According to ML-r²SCAN, BaSr4O6 [R3m, rhombohedral] has a Debye temp. (from avg. phonon frequency) of 426 K.

According to ML-r2SCAN+rVV10, Ba2ScGaSe5 [Cmc21] has a Debye temp. (from avg. phonon frequency) of 257 K.

At the ML-r²SCAN level, VTi3C3 [Cmcm, orthorhombic] shows a Debye temp. (from avg. phonon frequency) of 785 K.

At the ML-r2SCAN+U level, ScFeSbO6 [C2/c, monoclinic] shows a Debye temp. (from avg. phonon frequency) of 724 K.

At the ML-r²SCAN level, InNa3O3 [P2_1/c, monoclinic] shows a Debye temp. (from avg. phonon frequency) of 505 K.

According to ML-r²SCAN, Hf(TaO4)F [P4cc] has a Debye temp. (from avg. phonon frequency) of 667 K.

At the ML-r2SCAN+rVV10 level, AgYBaSe3 [Cmcm, orthorhombic] shows a Debye temp. (from avg. phonon frequency) of 225 K.

At the ML-r²SCAN level, W2CaTeO9 [P2_1, monoclinic] shows a Debye temp. (from avg. phonon frequency) of 717 K.

According to ML-r²SCAN, Cd2ZnTe3 [Imm2] has a Debye temp. (from avg. phonon frequency) of 208 K.

At the ML-r2SCAN+rVV10 level, Li4CdI6 [R-3c] shows a Debye temp. (from avg. phonon frequency) of 221 K.

At the ML-r2SCAN+rVV10 level, SnZnCu2Te3Se [Cm, monoclinic] shows a Debye temp. (from avg. phonon frequency) of 244 K.

According to ML-r2SCAN+U+rVV10, PuBr3 [P-1, triclinic] has a Debye temp. (from avg. phonon frequency) of 194 K.

At the ML-r2SCAN+U level, Ba5Mo2O10 [Cc] shows a Debye temp. (from avg. phonon frequency) of 515 K.

According to ML-r²SCAN, ErPd2Ge2 [I4/mmm] has a Debye temp. (from avg. phonon frequency) of 257 K.

According to ML-r²SCAN, SnAlSrH [P3m1, trigonal] has a Debye temp. (from avg. phonon frequency) of 696 K.

At the ML-r²SCAN level, NiTa4As [P4/mcc, tetragonal] shows a Debye temp. (from avg. phonon frequency) of 307 K.

According to ML-r²SCAN, Dy2LiHO3 [Immm, orthorhombic] has a Debye temp. (from avg. phonon frequency) of 833 K.

According to ML-r2SCAN+U+rVV10, Fe2K3Br9 [P6_3/mmc, hexagonal] has a Debye temp. (from avg. phonon frequency) of 202 K.

According to ML-r²SCAN, Fe5AgPo8 [F-43m, cubic] has a Debye temp. (from avg. phonon frequency) of 203 K.

At the ML-r²SCAN level, Ca7H12Br2 [P-6, hexagonal] shows a Debye temp. (from avg. phonon frequency) of 1119 K.

At the ML-r2SCAN+rVV10 level, C6H4Cl2AgN2S [P2_1/m, monoclinic] shows a Debye temp. (from avg. phonon frequency) of 1663 K.

According to ML-r2SCAN+rVV10, TiNaK2As2 [Ibam, orthorhombic] has a Debye temp. (from avg. phonon frequency) of 278 K.

At the ML-r2SCAN+U level, Gd2CoTiO6 [P21/c] shows a Debye temp. (from avg. phonon frequency) of 622 K.

At the ML-r2SCAN+U level, Nb2MnO6 [P4_2/mnm, tetragonal] shows a Debye temp. (from avg. phonon frequency) of 675 K.

According to ML-r²SCAN, ScCoBa2PO3 [P4/nmm, tetragonal] has a Debye temp. (from avg. phonon frequency) of 482 K.

At the ML-r2SCAN+rVV10 level, In2Cs3Br9 [R-3c, rhombohedral] shows a Debye temp. (from avg. phonon frequency) of 173 K.

At the ML-r²SCAN level, BeAs2 [Pna2_1, orthorhombic] shows a Debye temp. (from avg. phonon frequency) of 552 K.

At the ML-r2SCAN+U level, Ni2Sr3O5 [Immm, orthorhombic] shows a Debye temp. (from avg. phonon frequency) of 543 K.

According to ML-r2SCAN+rVV10, Ba4Ca2P9Au3 [P21/c] has a Debye temp. (from avg. phonon frequency) of 348 K.

At the ML-r²SCAN level, ScZrHf7C9 [I4/m, tetragonal] shows a Debye temp. (from avg. phonon frequency) of 688 K.

At the ML-r²SCAN level, MgPdC2O6 [R-3, rhombohedral] shows a Debye temp. (from avg. phonon frequency) of 1100 K.

According to ML-r2SCAN+U, La2TeO6 [P2_1/c, monoclinic] has a Debye temp. (from avg. phonon frequency) of 646 K.